Crystal & Functional & Remark & W_ad (capped at 2γ_metal) [J/m^2] \\
\hline
Rh (001)/BaO-terminated cubic perovskite-type BaTiO3 (001) interface & ML-r2SCAN+rVV10 & this method failed a lab check & 0.95 \\